Estimates, from a fitted model

# ML-estimated thermal conductivity [W/(m K)]; ML-estimated indentation hardness [gigapascals]; ML-estimated formation enthalpy [eV/atom]; ML-estimated incompressibility [GPa]; ML-estimated highest phonon frequency [THz]
BaIn4Se7: 0.56 2.21 -0.9 33 7.28
AlSn3I3F6: 0.74 1.64 -2.0 17 16.7
Dy3S6Y (space group P2_1/m, monoclinic): 1.7 3.44 -2.4 78 10.3
CsV3Se3: 1.5 2.51 -1.0 33 9.05
Nb15Se19: 2.0 4.23 -1.0 80 8.95
BaHfSiO5 (space group C2/c): 2.6 7.4 -3.5 100 30.6
Co2Dy6Ga: 1.1 3.40 -0.32 55 5.67
MnGeP2: 13 5.9 -0.26 70 11.8
Co0.1275Fe0.0425ZrSe2: 1.6 3.20 -1.4 54 7.85
Cd3N2 (cadmium nitride): 6.5 3.73 0.25 110 14.1
DyMo6Yb8: 5.4 2.16 0.01 64 6.82
Al2ErNi: 27 5.9 -0.65 100 10.9
LaNaS6Zr2: 1.2 2.75 -1.9 51 11.6
NiSTi: 3.7 5.6 -1.0 150 11.9
Ce0.8Y0.2: 9 0.363 -0.07 23 5.28
HoCu1.9Ga10.1: 27 3.88 -0.25 80 7.74